compound  space group  system  functional  remark  result
amorphous La$_{34.7}$Pb$_{6.6}$O$_{58.7}$  -  -  ML-r2SCAN+rVV10  a learned potential made the glass  energy of formation from the elements -3.3 eV atom⁻¹
orthorhombic HfHgS$_{2}$O$_{9}$  Fmm2  -  ML-DFT (r2SCAN)  -  conduction-band effective mass 0.7 mₑ
amorphous germanium-antimony-tellurium (35 at.% Ge, 30 at.% Sb and 35 at.% Te)  -  -  ML-r2SCAN+rVV10  a learned potential made the glass  density (d) 5.7 g/cc
rhombohedral LaMn$_{12}$C$_{6}$  R$\bar{3}$m  (0001) slab  ML-r2SCAN+rVV10  -  work function 3.2 eV
tetragonal Ti$_{5}$TaPt$_{2}$  P$\bar{4}$m2  -  ML-DFT (r2SCAN)  -  predicted band gap 0.0 eV
In$_{0.625}$Ga$_{0.375}$As$_{0.5625}$P$_{0.4375}$/In$_{0.6875}$Ga$_{0.3125}$As$_{0.5}$P$_{0.5}$ heterostructure (substrate: GaP(001))  -  -  ML-HSE06 + SOC  this method failed a lab check  band offset VBM(In$_{0.625}$Ga$_{0.375}$As$_{0.5625}$P$_{0.4375}$) − VBM(In$_{0.6875}$Ga$_{0.3125}$As$_{0.5}$P$_{0.5}$) 0.0 eV
RbNaSnO3  C2/c  (110) surface  ML-DFT (r2SCAN)  -  specific surface energy 0.6 J m⁻²
monoclinic Cd$_{2}$HfSiO$_{6}$  C2/m  -  ML-r2SCAN, quasi-harmonic to first order  -  average linear CTE at room temperature (r2SCAN) 7 ppm/K